- intermetallic K₄HgBi₂ (R3̄m), mercury interstitial: ML-HSE06 (remark: further charges may be stable) (0/+) charge transition level above the VBM 0.62 eV